Estimated by a model fitted to DFT

1. Tb(0001)/bcc W(111): ML-r²SCAN+rVV10 work of separation 4.2 J/m²
2. PtSe2(0001)/WN(10-10): ML-r²SCAN+rVV10 work of separation 0.5 J/m²
3. ScAs(100)/TiSi(110): ML-r²SCAN+rVV10 work of separation 1.4 J/m²
4. IrO2(100)/Ta(110): ML-r²SCAN+rVV10 work of separation 5.7 J/m²